Estimates, from a fitted model

Table. ML-estimated electronic permittivity.
ScI₂.₉Cl₀.₁ is 4.74
zirconium calcium copper oxide Zr₄CaCu₃O₁₂ is 5.1
ClTe is 7.2
Ca₀.₀₄₁₃Pb₀.₄₇₄₇Cd₀.₃₉₈Ba₀.₀₈₅F₂ is 2.87
tantalum tetraiodide (TaI₄) is 6.7
potassium samarium telluride KSmTe₂ is 6.1
magnesium manganese oxide MgMn₂O₅ is 5.2
CoSr₃Ba₈AsO₁₁ is 4.27
sodium europium magnesium antimonide Na₃EuMg₅Sb₅ is 8.6
strontium zinc oxide Sr₂ZnO₃ is 3.65